Estimates, from a fitted model

For each compound: ML-estimated Young's modulus [GPa]; ML-estimated mean atomic volume [Å³]; ML-estimated formation enthalpy [eV atom⁻¹]
AlSb2H13C4: 14 12.56 -0.05
V5Mg2: 110 15.88 0.09
Na2LiInH6: 43 11.49 -0.14
Sm2SrIn2O7: 170 14.04 -2.92
CaHf(VO4)2 [No. 12]: 110 13.53 -2.98
CuCdAlSe3 [F-43m]: 61 23.5 -0.75
Cs3LiSiO4: 36 19.78 -2.38
BaSrAgC: 39 28.6 -0.06
HfNbTaTiSeC5: 340 11.97 -0.80
Ti2B: 280 12.79 -0.57
Ti2ON: 350 9.75 -2.27
HoCrGa11: 100 17.47 -0.23
Co3B2: 290 8.62 -0.27
Ca0.91B2Al0.09: 190 13.01 -0.37
BaNi10As6 [No. 62]: 130 14.27 -0.44
Na3RhF6: 56 12.78 -2.55
Si3Ni5: 200 11.26 -0.49
Zr3Te4: 100 26.4 -1.07
Fe2Al: 190 12.28 -0.21
Al1.45Ga1.55Ni2 [No. 164]: 200 13.70 -0.53
Ti2Br8O5: 19 25.8 -1.28
Ta3AgBi2O11: 170 13.13 -2.31
TePd4.95Ag0.05: 90 15.87 -0.21
Pr2Si1.8Ge0.2O7: 150 13.13 -3.50
Hf0.89W0.11C: 450 12.33 -0.99
Nd3.1PdMg1.9: 45 27.2 -0.41
Si0.97Ge0.03Pd3: 170 14.00 -0.62
Mn1.39AlFe0.61B2: 270 9.31 -0.42
NiCoGe6: 140 16.04 -0.14
Co0.9Ni0.1 [Im-3m]: 220 11.25 -0.02
Hf2H9C24S10: 18 15.69 -0.02
Ti6AgSiC4: 270 12.26 -0.83